Approximate values from a learned model for possibly hypothetical materials

crystal	space group	theory	cohesive energy [eV/atom]
HfScNi3Ge3	Immm	ML-r2SCAN meta-GGA	5.20
HgPd2S3	P-3m1	ML-r2SCAN meta-GGA	3.25
Mg1 Si3 Th1	I4mm, No. 107	ML-r2SCAN meta-GGA	4.61
Ba3 Pt2	R3̄c, No. 167	ML-r2SCAN meta-GGA	4.18
Al1 Ga2 Ni3	Cmmm, No. 65	ML-r2SCAN meta-GGA	4.33
Co2 Cu12 Mo1 Ta1	P2₁/m, No. 11	ML-r²SCAN+rVV10	4.55
Na7O2IF2	I4/mmm	ML-r²SCAN+rVV10	3.30
Li3Zr8O12	Cmmm	ML-r2SCAN meta-GGA	6.61
B6 Li15 N4 O21 Tc3	P1̄, No. 2	ML-r2SCAN meta-GGA	5.30
Ga1 In3 Y1 Zr1	Pmmn, No. 59	ML-r2SCAN meta-GGA	3.80
Te9 Zr4	P3̄m1, No. 164	ML-r²SCAN+rVV10	4.51
Mo3Ni3C	Fd-3m	ML-r²SCAN+rVV10	5.85
O8 Pt3 Ti1	P2/m, No. 10	ML-r2SCAN meta-GGA	4.93
BaSr2PdAg	I4mm	ML-r2SCAN meta-GGA	2.84
Ir1 Ru1 Sc1 Ti1	F4̄3m, No. 216	ML-r2SCAN meta-GGA	6.49
Ba2 Bi3 Mg1 Ni4	P4̄m2, No. 115	ML-r²SCAN+rVV10	3.72
Ge7B7H10O2	P-1	ML-r²SCAN+rVV10	4.20
Ga6 La1 Pd6	Immm, No. 71	ML-r2SCAN meta-GGA	4.18
InSbP2	Cm	ML-r²SCAN+rVV10	3.19
Bi1 Gd1 O8 V2	P3̄m1, No. 164	ML-r2SCAN meta-GGA	5.79
Ca3Cu4Ge4	I-43m	ML-r2SCAN meta-GGA	3.79
Co3 In9 Mg2	Cmcm, No. 63	ML-r2SCAN meta-GGA	2.77
HfGa3B2	R32	ML-r2SCAN meta-GGA	4.76
B1 Cu1 Hg1 Mn2 S5	P1, No. 1	ML-r2SCAN meta-GGA	3.79